ML-r²SCAN+rVV10 with HSE06 band edges gives the GaSb(110)/B6P(10-11) heterojunction a VBO (GaSb − B6P) of 1.49 eV.